Estimates for ideal, clean interfaces

Formula  Method  Remark  Work of separation [J m-2]
PdSb2(111)/NbSe2(0001) interface  surrogate r²SCAN+rVV10  -  1.21
Zr2Ni(110)/VH2(111) interface  surrogate r²SCAN+rVV10  -  3.08
GaF3(01-12)/AlInN2(010) [wurtzite (10-10)] interface  surrogate r²SCAN+rVV10  -  1.18
Im-3m Cs(100) on Fm-3m PbF2(110)  surrogate r²SCAN+rVV10  this method failed a lab check: work of separation  0.4